Values estimated by a neural network:

| Crystal | Space group | Theory | Result |
|---|---|---|---|
| Cu₈Fe₂O₅(NO₄)₄ | No. 5 | ML-r2SCAN+U and HSE06 | ion-clamped dielectric constant 3.93 |
| AlNbN₂ | No. 186 | ML-r²SCAN | clamped-ion permittivity ε∞ computed with the r2SCAN functional 12.0 |
| Rb₂PdTe₂ | No. 71 | ML-r²SCAN | clamped-ion permittivity ε∞ computed with the r2SCAN functional 6.68 |
| MnCo₂Ge₃O₇ | No. 227 | ML-r2SCAN+U and HSE06 | ion-clamped dielectric constant 4.47 |
| KInGe₂O₆ | No. 29 | ML-HSE | ion-clamped dielectric constant 2.93 |
| GaSiAsSe | No. 187 | ML-HSE | ion-clamped dielectric constant 7.99 |
| Li₃NpO₄ | No. 139 | ML-r²SCAN | ion-clamped dielectric constant 4.26 |
| Hf₂(CN₂)N₂ | No. 164 | ML-r²SCAN | clamped-ion permittivity ε∞ computed with the r2SCAN functional 5.95 |
| Be₂SiON₂ | No. 186 | ML-r²SCAN | ion-clamped dielectric constant 3.85 |
| MgSnTeO6 | P321 | ML-HSE | ion-clamped dielectric constant 3.51 |
| KVI6 | P43212 | ML-r²SCAN | clamped-ion permittivity ε∞ computed with the r2SCAN functional 9.4 |
| Li₇CaU₇As₉O₄₈ | No. 15 | ML-HSE | ion-clamped dielectric constant 3.12 |
| Cs₂Hg₂Te₃ | No. 15 | ML-r2SCAN and r2SCAN+rVV10 | ion-clamped dielectric constant 6.63 |
| C₆H₁₂MnN₈O₂ | No. 15 | ML-r2SCAN+rVV10 and HSE06 | ion-clamped dielectric constant 2.66 |
| ZrSn2GeO6 | R3m | ML-HSE | ion-clamped dielectric constant 5.02 |
| K₃RbGa₈F₂₈ | No. 12 | ML-r²SCAN | clamped-ion permittivity ε∞ computed with the r2SCAN functional 2.07 |
| TaInB₃RhO₁₀ | No. 8 | ML-r2SCANh | ion-clamped dielectric constant 4.07 |
| BeCdGe₂P₄ | No. 15 | ML-r²SCAN | ion-clamped dielectric constant 10.8 |
| Al₂VO₄(OH)₃ | No. 12 | ML-r²SCAN | ion-clamped dielectric constant 3.10 |
| KFeO2 | P213 | ML-r²SCAN | ion-clamped dielectric constant 3.57 |
| MnSn₂O₄ | No. 227 | ML-r2SCAN+U and HSE06 | ion-clamped dielectric constant 4.47 |
| CdTeO4 | P3m1 | ML-r²SCAN | ion-clamped dielectric constant 4.06 |
| Sr₂YCoO₅ | No. 95 | ML-HSE | ion-clamped dielectric constant 4.03 |
| Ni₂Ga₂O₅ | No. 11 | ML-HSE | ion-clamped dielectric constant 3.95 |